Estimates from a network trained on simulations for possibly hypothetical materials (not first-principles results)

We ran ML-r2SCAN on TaSc4In (C2/m, monoclinic) and found that its average interband contribution to Im(ε) in the 800–2500 nm range is 37.
When MgIn6As4 (Cm, monoclinic) is calculated with ML-r2SCAN, the average interband contribution to Im(ε) in the 800–2500 nm range is 15.